Surrogate-model predictions

Crystal; Functional; Remark; W_sep [J/m²]
LiF(001)–V(110) interface; ML-r2SCAN+rVV10; this method failed a lab check: a work of adhesion's change between two substrates; 0.3